Task: estimate the ML-r2SCAN result for BaZnBiAu (P4/nmm, tetragonal).
Answer: mean linear CTE at 300 K 20.7 ppm/°C

Task: estimate the ML-r2SCAN result for RhIrZn2 (Cm, monoclinic).
Answer: mean linear CTE at 300 K 10.0 ppm/°C

Task: estimate the ML-r2SCAN, quasi-harmonic to first order result for Te2Ir2Si2B (C2/m, monoclinic).
Answer: r²SCAN orientation-averaged coefficient of linear thermal expansion at 300 K 7.0 ppm/°C

Q: What does ML-r2SCAN+rVV10 give for ordered Ga0.5In0.5Sb (P-4m2, tetragonal)?
A: The mean linear CTE at 300 K is 6.1 ppm/°C.

Task: estimate the ML-r2SCAN, quasi-harmonic to first order result for CeIn2Mo2Pb3 (P-1).
Answer: r²SCAN orientation-averaged coefficient of linear thermal expansion at 300 K 14.7 ppm/°C

Q: What does ML-r2SCAN, quasi-harmonic to first order give for Sr4CoNi (Pmc21, orthorhombic)?
A: The r²SCAN orientation-averaged coefficient of linear thermal expansion at 300 K is 17.3 ppm/°C.

Task: estimate the ML-r2SCAN, quasi-harmonic to first order result for YVS2 (C2/m, monoclinic).
Answer: r²SCAN orientation-averaged coefficient of linear thermal expansion at 300 K 10.7 ppm/°C

Task: estimate the ML-r2SCAN, quasi-harmonic to first order result for Pb2Sb2O7 (Imma, orthorhombic).
Answer: r²SCAN orientation-averaged coefficient of linear thermal expansion at 300 K 7.0 ppm/°C

Task: estimate the ML-r2SCAN+rVV10, quasi-harmonic to first order result for V2CdNi3GeTe5 (I-42m, tetragonal).
Answer: r²SCAN orientation-averaged coefficient of linear thermal expansion at 300 K 9.2 ppm/°C

Q: What does ML-r2SCAN+rVV10 give for BiNb2S4 (C2/m, monoclinic)?
A: The mean linear CTE at 300 K is 11.2 ppm/°C.

Task: estimate the ML-r2SCAN result for ScTiN2 (Fmmm).
Answer: mean linear CTE at 300 K 7.5 ppm/°C

Q: What does ML-r2SCAN+rVV10 give for Li4ZnAlAs3 (P-4, tetragonal)?
A: The mean linear CTE at 300 K is 17.8 ppm/°C.

Task: estimate the ML-r2SCAN, quasi-harmonic to first order result for NaSi3P3 (Pmc21, orthorhombic).
Answer: r²SCAN orientation-averaged coefficient of linear thermal expansion at 300 K 12.5 ppm/°C

Q: What does ML-r2SCAN, quasi-harmonic to first order give for Y3Mg12Al2Zn6Pd3Au (P-1, triclinic)?
A: The r²SCAN orientation-averaged coefficient of linear thermal expansion at 300 K is 16.3 ppm/°C.

Q: What does ML-r2SCAN, quasi-harmonic to first order give for MoN (P-6m2, hexagonal)?
A: The r²SCAN orientation-averaged coefficient of linear thermal expansion at 300 K is 7.9 ppm/°C.

Q: What does ML-r2SCAN+rVV10, quasi-harmonic to first order give for Ba2InSe (Cmcm)?
A: The r²SCAN orientation-averaged coefficient of linear thermal expansion at 300 K is 15.7 ppm/°C.

Task: estimate the ML-r2SCAN, quasi-harmonic to first order result for FeRuPt6 (C2/m).
Answer: r²SCAN orientation-averaged coefficient of linear thermal expansion at 300 K 9.1 ppm/°C

Q: What does ML-r2SCAN give for LaMgB12 (P4/n, tetragonal)?
A: The mean linear CTE at 300 K is 4.8 ppm/°C.

Task: estimate the ML-r2SCAN, quasi-harmonic to first order result for VB2 (P6/mmm).
Answer: r²SCAN orientation-averaged coefficient of linear thermal expansion at 300 K 6.0 ppm/°C

Q: What does ML-r2SCAN, quasi-harmonic to first order give for YNbO4 (C2/c, monoclinic)?
A: The r²SCAN orientation-averaged coefficient of linear thermal expansion at 300 K is 10.2 ppm/°C.

Task: estimate the ML-r2SCAN+rVV10, quasi-harmonic to first order result for CoSbSe (P2/m, monoclinic).
Answer: r²SCAN orientation-averaged coefficient of linear thermal expansion at 300 K 10.2 ppm/°C

Task: estimate the ML-r2SCAN, quasi-harmonic to first order result for GaSbO4 (I41md, tetragonal).
Answer: r²SCAN orientation-averaged coefficient of linear thermal expansion at 300 K 4.9 ppm/°C

Task: estimate the ML-r2SCAN result for Al2SnS4 (I422, tetragonal).
Answer: mean linear CTE at 300 K 16.5 ppm/°C

Q: What does ML-r2SCAN, quasi-harmonic to first order give for Cu2AlGa (Fm-3m)?
A: The r²SCAN orientation-averaged coefficient of linear thermal expansion at 300 K is 20.3 ppm/°C.